Estimates, from a fitted model

# ML-estimated band gap [eV]; ML-estimated formation energy [eV per atom]; ML-estimated Young's modulus [GPa]; ML-estimated volume per atom [Å³ per atom]
Al0.6Ho0.4VO4 3.26 -2.96 160 12.09
BiAg(MoO4)2 2.56 -1.63 80 13.46
CsSm9(Cd2Se9)2 1.90 -1.73 53 28.9
Bi12NO20 2.92 -1.15 65 16.39
Ce0.8Pr0.2ClO 2.89 -3.49 100 19.09
Ca7V4SnO19 3.45 -2.97 100 13.66
TlCdAsS3 2.19 -0.43 32 24.7
Bi4Se4ICl3 1.40 -0.58 32 28.6